A fitted model's guesses for known or invented materials (not calculations).

Task: estimate the ML-HSE06 result for monoclinic PuCaK2Se4 [P2/m].
Answer: predicted E_gap 1.37 eV

Task: estimate the ML-r²SCAN result for tetragonal MgYBa6 [P4/mmm].
Answer: bulk modulus B 11.3 GPa

Task: estimate the ML-r²SCAN result for amorphous Si42Sc31Al16Y11 oxynitride with 26% N (remark: a learned potential made the glass).
Answer: energy of formation -2.76 eV per atom

Task: estimate the ML-r²SCAN result for the neutral point defect V_O in orthorhombic SZO [Pnma] (oxygen-rich environment).
Answer: defect formation energy 7.08 eV

Q: What does ML-r²SCAN give for the neutral point defect V_Cr in rhombohedral TiCr3Na3S8 [R-3m] (chromium-rich environment)?
A: The defect formation energy is 5.09 eV.

Q: What does ML-RPBE give for the (103) surface of Ti5Si2Ni8Sn4 [I4/mmm]?
A: The adsorption energy of CO calculated with the RPBE functional is -1.80 eV.

Task: estimate the ML-BEEF-vdW, on RPBE's structures result for the (10-10) surface of Zr3N2Se2 [P63/mmc].
Answer: energy of adsorption E_ad of oxygen at the BEEF-vdW level -1.44 eV

Task: estimate the ML-r²SCAN+rVV10 with HSE06 band edges result for the Fm-3m Co2FeSi(111)/P21/c La2SiO5(10-1) interface, fit 2 (remark: this method failed a lab check).
Answer: electron injection barrier 2.29 eV

Q: What does ML-r²SCAN+rVV10 with HSE06 band edges give for Sr-terminated SrZrO3(010) (orthorhombic perovskite structure) with a Pb(111) overlayer?
A: The electron injection barrier is 2.18 eV.

Task: estimate the ML-HSE06 result for F on O's site in Ba3MgPtO6 [R-3c] (remark: further charges may be stable).
Answer: ε(0/−1) − E_v 2.45 eV

Task: estimate the ML-r²SCAN result for orthorhombic NaUO5Al [Pbcm] (remark: without LO-TO splitting).
Answer: highest optical phonon frequency at Γ 958 cm⁻¹

Task: estimate the ML-r²SCAN, quasi-harmonic to first order result for ThNi5 [P6/mmm].
Answer: mean linear thermal expansion coefficient at 300 K from r2SCAN 10.1 ×10⁻⁶ K⁻¹

Task: estimate the ML-r²SCAN result for Sb and S on each other's sites in Sr2Sb2S6 [P21/c] (charge: 0).
Answer: close anti-site pair energy 2.33 eV

Task: estimate the ML-r²SCAN+rVV10 result for tetragonal HgK2GeTe4 [I-42m] (at T = 300 K).
Answer: κ_lat without phonon-isotope scattering 0.72 W m-1 K-1

Task: estimate the ML-HSE06 result for the point defect H_i in tetragonal TbSF [P4/nmm] (remark: further charges may be stable; 4f levels left out).
Answer: ε(+1/0) − E_v 2.16 eV

Q: What does ML-HSE06 give for orthorhombic Sr2Cr2F10·H2O [Cmce]?
A: The predicted E_gap is 5.52 eV.